Estimates, from a fitted model

ML-estimated energy gap [eV]
AgGa0.1In0.9Te2 = 1.02
Cd0.13Pb0.87S = 1.07
Cmcm Sc1.9Fe0.1TiO5 = 2.95
potassium tetraiodopalladate (K2PdI4) = 1.32
Ag2 Ba2 S4 Sn1 = 2.10
Al2 S4 Sn1 = 2.68
CeSiPt2O8 = 1.91
O6 Pd2 Tl3 = 0.99
Li3 O21 P7 Pb2 = 5.16
Li0.5Mg0.5AlP2O6 = 7.64
Sb8F2O11 = 3.28
Li13 O18 Te4 Y1 = 4.60
Pb0.78Sn0.22Se = 0.05
Ba0.2Sr1.8TlMnSe5.24 = 1.12
Y1.8Er0.2O3 = 5.66
Mg0.9Ni0.1O = 4.99
AlAs0.3P0.7 = 2.23
Al1.82Tl0.18S2.95 = 3.45
Cs0.6Rb1.4TeI6 = 1.45
Cs2AgBiBr1.9I4.1 = 2.01
ordered Hg0.125Zn0.875Se = 1.83
Pb0.79Ge0.4Se0.6Te0.21 = 0.48
NaCr5Se8 = 0.78
Ag2 S5 Sb2 Se2 Zn3 = 1.82
K1 O12 P3 Pd4 = 2.12
C2/m Ag2Hg3Pd7O14 = 0.79
Ag1 Ga1 Ge3 O8 = 3.70
Ge6 Pb1 Te10 = 0.62
CsRe0.5Mn0.5O4 = 2.41
Ag4 Ca1 Ga6 Se16 Sn2 = 1.73
MoSe1.7Te0.3 = 1.45
Eu1 Fe1 O8 P2 = 2.31